Machine-learning estimates, not calculations

When orthorhombic W2C(010)/tetragonal Sr3SiO5(110) is calculated with surrogate r²SCAN+rVV10 (remark: this method failed a lab check: work of separation), the work of separation is 1.98 J m-2.
When FeB-type ZrGe(010)/hcp Lu(0001) is calculated with surrogate r²SCAN+rVV10, the work of separation is 2.83 J m-2.
We ran surrogate r²SCAN+rVV10 on delafossite PtCoO2(01-12)/rock-salt KH(110) (remark: this method failed a lab check: work of separation) and found that its work of separation is 1.28 J m-2.
When hexagonal Ru(10-11)/tetragonal TiH2(101) is calculated with surrogate r²SCAN+rVV10, the work of separation is 3.84 J m-2.
We ran surrogate r²SCAN+rVV10 on cubic Fe(110)/tetragonal V5Si3(101) and found that its work of separation is 4.68 J m-2.
When orthorhombic Zr3AlN(010)/hexagonal Zr5Al3C(10-10) is calculated with surrogate r²SCAN+rVV10, the work of separation is 3.65 J m-2.
We ran surrogate r²SCAN+rVV10 on cubic Si(111)/zinc-blende BeTe(100) and found that its work of separation is 1.29 J m-2.
When cubic BaSnO3(100)/orthorhombic PdP2O6(010) is calculated with surrogate r²SCAN+rVV10, the work of separation is 0.76 J m-2.
We ran surrogate r²SCAN+rVV10 on Fd-3m C(110) on R-3m RbNdSe2(10-14) and found that its work of separation is 0.82 J m-2.
We ran surrogate r²SCAN+rVV10 on R-3m KLaTe2(01-12) on I41/amd ScPO4(110) and found that its work of separation is 0.64 J m-2.
When cubic YB12(110)/antifluorite Mg2Si(110) is calculated with surrogate r²SCAN+rVV10 (remark: this method failed a lab check: work of separation), the work of separation is 2.23 J m-2.
When orthorhombic VB(010)/rhombohedral TlBiS2(10-11) is calculated with surrogate r²SCAN+rVV10 (remark: this method failed a lab check: work of separation), the work of separation is 2.34 J m-2.
When Pt(111) in contact with Y2SiO5(−111) is calculated with surrogate r²SCAN+rVV10 (remark: this method failed a lab check: a work of adhesion's change between two substrates), the work of separation is 1.23 J m-2.
We ran surrogate r²SCAN+rVV10 on cubic Nb3Al2C(100)/body-centered tetragonal In(001) and found that its work of separation is 2.42 J m-2.
When Fd-3m Bi2Ir2O7(110) on R-3m PtCoO2(0001) is calculated with surrogate r²SCAN+rVV10, the work of separation is 3.9 J m-2.
When cubic Ge(110)/orthorhombic Sr3As4(110) is calculated with surrogate r²SCAN+rVV10, the work of separation is 1.06 J m-2.